Learned estimates of DFT results for known or invented materials (not calculations):

compound, method, remark, electron injection barrier [eV]
ML antimonene supported on Td-WTe2, ML-r2SCAN+rVV10 with HSE06 band edges, this method failed a lab check, 1.32
monolayer HfSe2 on Sn(100), ML-r2SCAN+rVV10 with HSE06 band edges, this method failed a lab check, 0.23
monolayer MoTe2 on PtTe, ML-r2SCAN+rVV10 with HSE06 band edges, this method failed a lab check, 0.96
ML MoTe2 supported on Ag(100), ML-r2SCAN+rVV10 with HSE06 band edges, this method failed a lab check, 0.47
ML WSi2N4 supported on TaN(110), ML-r2SCAN+rVV10 with HSE06 band edges, this method failed a lab check, 0.46
ML GaTe supported on Rh(111), ML-r2SCAN+rVV10 with HSE06 band edges, this method failed a lab check, 0.87
monolayer SnO on CoSi2(111), ML-r2SCAN+rVV10 with HSE06 band edges, this method failed a lab check, 1.58
monolayer SnSe2 on Td-WTe2, ML-r2SCAN+rVV10 with HSE06 band edges, this method failed a lab check, 0.21
ML WSe2 supported on Zn(10-10), ML-r2SCAN+rVV10 with HSE06 band edges, this method failed a lab check, 0.88
ML PtTe2 supported on VTe2, ML-r2SCAN+rVV10 with HSE06 band edges, this method failed a lab check, 0.75
monolayer MoSi2N4 on TiTe2, ML-r2SCAN+rVV10 with HSE06 band edges, this method failed a lab check, 1.36
ML ZrS3 supported on Ta(111), ML-r2SCAN+rVV10 with HSE06 band edges, this method failed a lab check, -0.03